Estimated by a model fitted to DFT

1. C2/c GdNbO4(010) on I41/a SrMoO4(112): ML-estimated r2SCAN+rVV10 work of separation (WoS) 1 J m-2
2. P-3m1 Tm2O2S(0001) on P63/mmc InGaO3(10-12): ML-estimated r2SCAN+rVV10 work of separation (WoS) 1.3 J m-2